| Crystal | Symmetry | Case | Method | Energy cost of swapping two nearby atoms [eV] |
|---|---|---|---|---|
| orthorhombic BaYNi2O5 | Cmmm, #65 | Ni–Y antisite pair, charge: 0 | ML-r2SCAN+U | 2.97 |
| K(IF5)2(HF2) | I4/mcm | F and I on each other's sites, charge: 0 | ML-r2SCAN meta-GGA | 1.32 |
| orthorhombic Ni2RhS4 | Imma, #74 | Rh–S antisite pair, charge: 0 | ML-r2SCAN+rVV10 | 3.10 |
| hexagonal CeB2 | P6/mmm, #191 | B–Ce antisite pair, charge: 0 | ML-r2SCAN meta-GGA | 9.22 |
| SrPd3Ge2 | P6/mmm | Ge and Pd on each other's sites, charge: 0 | ML-r2SCAN meta-GGA | 1.12 |
| orthorhombic La3Pt2Fe2Ge4 | Immm, #71 | Ge–Pt antisite pair, charge: 0 | ML-r2SCAN meta-GGA | 0.51 |
| CuMg2GaTe4 | I-42m | Mg and Cu on each other's sites, charge: 0 | ML-r2SCAN+rVV10 | 0.15 |
| rhombohedral ordered ZnTe0.25S0.75 | R3m, #160 | Te–Zn antisite pair, charge: 0 | ML-r2SCAN+rVV10 | 4.55 |
| cubic Ba11In3Al4 | Fm-3m, #225 | Al–In antisite pair, charge: 0 | ML-r2SCAN meta-GGA | 0.29 |
| MgMnAl4 | Pmma | Al and Mg on each other's sites, charge: 0 | ML-r2SCAN meta-GGA | 0.61 |
| monoclinic CaW3O8 | C2/c, #15 | Ca–W antisite pair, charge: 0 | ML-r2SCAN meta-GGA | 3.11 |
| tetragonal HfCuPd | I4/mmm, #139 | Cu–Pd antisite pair, charge: 0 | ML-r2SCAN meta-GGA | 0.55 |
| monoclinic Cs2Cd4ZnSnSe8 | C2/c, #15 | Se–Cd antisite pair, charge: 0 | ML-r2SCAN+rVV10 | 2.59 |
| monoclinic Ag2PdCo2S6 | C2/m, #12 | Co–Pd antisite pair, charge: 0 | ML-r2SCAN meta-GGA | 0.38 |
| monoclinic Pd5Te4 | P2_1, #4 | Pd–Te antisite pair, charge: 0 | ML-r2SCAN meta-GGA | 2.10 |
| trigonal LiPbAt3 | P3m1, #156 | Pb–At antisite pair, charge: 0 | ML-r2SCAN+rVV10 | 2.61 |
| monoclinic Ca2MgO3 | P2/m, #10 | Mg–Ca antisite pair, charge: 0 | ML-r2SCAN meta-GGA | 0.00 |
| trigonal Co2IrPd2O2 | P-3m1, #164 | Pd–Co antisite pair, charge: 0 | ML-r2SCAN meta-GGA | 0.66 |
| orthorhombic Pt7S4 | P2_12_12, #18 | Pt–S antisite pair, charge: 0 | ML-r2SCAN meta-GGA | 2.33 |
| tetragonal Ag2FeGeS4 | I-42m, #121 | Ag–Fe antisite pair, charge: 0 | ML-r2SCAN meta-GGA | 0.28 |
| FeTe | P63/mmc | Fe and Te on each other's sites, charge: 0 | ML-r2SCAN+rVV10 | 4.34 |
| tetragonal K4PdO4 | I4/m, #87 | Pd–K antisite pair, charge: 0 | ML-r2SCAN meta-GGA | 1.93 |
| monoclinic SrBi2O4 | C2/m, #12 | Bi–Sr antisite pair, charge: 0 | ML-r2SCAN+rVV10 | 1.23 |
| Na4Be3O5 | C2/c | Be and Na on each other's sites, charge: 0 | ML-r2SCAN meta-GGA | 2.07 |